Estimates, from a fitted model

compound | ML-estimated Poisson's ratio
Ti3Si0.7Ge0.3C2 = 0.20
AlB2Zn2 = 0.25
ordered RbSi₀.₅Sn₀.₅H₅ = 0.27
trigonal Ce₄Al₇V (P3̄m1) = 0.24
Fe₀.₂₁₅Mn₁.₉₃₅Ir₅B₂ = 0.30